These notes report only estimates from a machine-learned model of what the named methods would give, not calculations or measurements. Some random noise has been added.

Estimated neutral-state binding energy for the defect formed when a single Al vacancy captures one Mn atom in an interstitial position in α-Al2O3 (ML-HSE06): about 11.42 eV.
Within ML-HSE06, the binding energy (neutral pair relative to its separate neutral parts, positive if bound) for As occupying one N site and Ta substituting for Al in adjacent positions in the AlN lattice comes to 0.33 eV.
For a system consisting of an interface holding 11.5 atoms/nm² of O between Sr(111) and CuAl2-type W2B(101) (remark: this method has passed no lab check, and failed one on pairs that react), the ML-r2SCAN+rVV10 work of separation (relaxed separated slabs minus the joined interface, per unit area, with the impurity on its preferred side) is about 2.62 J/m².
The entry for cubic BN with substitutional Cr on the B site sitting right next to substitutional Sn on the B site records the ML-HSE06 neutral complex binding energy as about -0.31 eV.
Estimated interface segregation energy (referenced to the dopant inside the semiconductor, negative if the best interface site attracts it) for an extra Pt atom between lattice sites placed at the Zr3Si2-on-Ge(110) interface (remark: an idealized interface) (ML-r2SCAN): -2.58 eV.
With ML-r2SCAN+rVV10, the interfacial work of separation for Au(001) on Si-ended CoSi(111) (FeSi structure) with 11.3 atoms/nm² of C trapped beneath the film (remark: this method has passed no lab check, and failed one on pairs that react) is about 0.8 J/m2.
Checked the ML-HSE06 binding energy (separated minus paired, all defects neutral) for one S atom in place of a host O atom in the first coordination shell of In substituting for Ti in SrTiO3 (I4/mcm) and got 0.6 eV.
Property: capture energy (drop in energy on adding one neutral interstitial to the neutral cluster); system: the complex formed when the Co_i defect joins the vacancy-dopant cluster InV in Si (Fd-3m); ML-HSE06 value: 2.65 eV.
For Cd(0001) bonded to B-ended aluminium diboride-type AlB2(0001) with a sheet density of 1.1e15 Si atoms per cm² in between (remark: this method has passed no lab check, and failed one on pairs that react), the ML-r2SCAN+rVV10 work of separation is about 0.8 J/m2.
Density functional theory with ML-r2SCAN puts the segregation energy per atom (most stable interface position minus a position inside the semiconductor) for Na on Ge(111) with the Mg-on-Ge substitution at the interface (remark: an idealized interface) at about -1.01 eV.
With ML-r2SCAN, the segregation energy (final minus initial energy as the dopant leaves the semiconductor interior for the best interface site) for the N-on-Ge substitution at the junction of Sc3Si5 and Ge(001) (remark: an idealized interface) is about -2.9 eV.
Our ML-r2SCAN+rVV10 estimate of the relaxed film-substrate work of separation for the Bi(0001)/CoSi2(110) (fluorite structure) boundary decorated with 7.5 atoms/nm² of C (remark: this method has passed no lab check, and failed one on pairs that react) is 0.4 J/m².
If ML-r2SCAN is used for an overlayer of NiAl(110) on ZrC(001) (rock salt structure) with 4.5 atoms of Cl per square nanometre at the buried interface (remark: not checked against measurements), the resulting impurity-modified work of separation is about 0.23 J/m².
In ML-r2SCAN, the separation energy per unit area (after relaxation, impurity kept on the side that minimizes the energy) associated with Ag(111) in contact with Ta3N5(110) (pseudobrookite structure) across an interface containing 0.88 ML of B (remark: not checked against measurements) is 1.2 J/m2.
